1. cubic Ba2RuH6 (331) surface (Fm-3m, #225), from the bulk band edges: ML-HSE06 ionization energy 4.24 eV
2. rhombohedral Te3VON3 (R3m, #160): ML-r2SCAN predicted electronic band gap 0.00 eV
3. cubic Fe2TiAl (Fm-3m, #225): ML-r2SCAN (remark: without LO-TO splitting) top zone-centre optical mode 356 1/cm
4. rhombohedral CsHoO2 (R-3m, #166): ML-r2SCAN bulk modulus 91 GPa